| Crystal | Symmetry | System | Method | Remark | Result |
|---|---|---|---|---|---|
| As-doped Al at 700 K | - | - | ML-DFT (r2SCAN) | - | free energy of segregation to grain boundaries -0.47 eV |
| ZnSe (110) [F-43m]/BaAg5 (10-10) [P6/mmm] stack | - | - | ML-r2SCAN+rVV10 | this method failed a lab check | work of separation 0.96 J/m² |
| Tl2OsCl4F2 | C2/m | - | ML-r2SCAN+rVV10 | - | electron effective mass 17.8 electron masses |
| Al0.75Ga0.25As0.75Sb0.25/AlxGa1−xAs (x = 0.9375) heterojunction on a (001) In0.3125Ga0.6875As substrate | - | - | ML-HSE06 with spin–orbit coupling | this method failed a lab check | electron barrier from the first layer into the second -0.22 eV |
| ZrBa3C | P21/c | - | ML-r2SCAN+rVV10 | - | predicted band gap 0.00 eV |
| Y3RhS6 | Fdd2 | - | ML-r2SCAN+rVV10 | - | shear modulus 32.1 GPa |
| ZrNCl monolayer/AuAl2 (111) | - | - | ML-r2SCAN+rVV10 | - | unrelaxed work of separation 0.36 J/m² |
| CaScNi2B2C2 | P4mm | - | ML-DFT (r2SCAN) | - | plasma frequency 3.54 eV |
| 39.8La2O3–37.2Ga2O3–23TiO2 glass (mol%) | - | - | an ML model of a learned potential | - | density 5.25 g/cm³ |
| Nb3Sn on GaN(0001) | - | - | ML-r2SCAN with HSE06 band edges | this method failed a lab check | electron barrier 0.68 eV |
| Zn2Ta2O7 | P-1 | (100) surface, from the bulk band edges | ML-hybrid DFT (HSE06) | - | ionization energy 7.93 eV |
| Y4Lu4S9O3 | Cc | - | ML-hybrid DFT (HSE06) | - | electronic permittivity 5.63 |
| SiC2N4 (110) [Pn-3m]/AlInAs2 (100) [P-4m2] [zincblende (110)] stack | - | - | ML-r2SCAN+rVV10 | this method failed a lab check | work of separation 0.60 J/m² |
| interface between crystalline HfRe and a-Al2O3 | - | - | ML-DFT (r2SCAN) | a learned potential made the glass | unrelaxed work of separation 4.05 J/m² |
| Mg6Sc6CoCu2Ir | C2/m | - | ML-DFT (r2SCAN) | - | predicted band gap 0.00 eV |
| Bi2Te3 monolayer/Au (111) | - | - | ML-r2SCAN+rVV10 with HSE06 band edges | this method failed a lab check | electron barrier -0.60 eV |
| Mn2MoSe4 | Pma2 | - | ML-DFT (r2SCAN) | - | formation energy -0.69 eV per atom |
| BeGe2P2 | P-4m2 | (112) facet | ML-DFT (r2SCAN) | - | ionization energy 5.27 eV |
| K4GaGe8As5 | I-42m | - | ML-DFT (r2SCAN) | - | electronic permittivity by r2SCAN 11.8 |
| InxGa1−xSb (x = 0.5)/InAs0.0625P0.625Sb0.3125 heterojunction on a (001) GaSb substrate | - | - | ML-HSE06 with spin–orbit coupling | this method failed a lab check | hole barrier from the first layer into the second 0.61 eV |
| BaMg2P2 | P-3m1 | - | ML-DFT (r2SCAN) | - | mean lattice thermal conductivity with one isotope of each element at 300 K by the Boltzmann equation in r2SCAN 6.7 W/(m K) |
| ThZr3N | R-3 | - | ML-DFT (PBEsol) | - | formation energy -0.69 eV per atom |
| 2L-AlPS4 | - | - | ML-r2SCAN+rVV10 | this method failed a lab check | work of separation 0.203 J/m² |
| MgSe | P63/mmc | - | ML-DFT (r2SCAN) | - | formation energy -1.45 eV per atom |